Machine-learning estimates, not calculations

Q: What does ML-r2SCAN+rVV10 give for I-4 Zr3Te(110) on Pm-3m MgAu(110)?
A: The work of separation W_sep is 2.73 J m⁻².

Task: estimate the ML-r2SCAN+rVV10 result for Im-3m Li(110) on P4132 Ta3Al2C(100).
Answer: work of separation W_sep 2.48 J m⁻²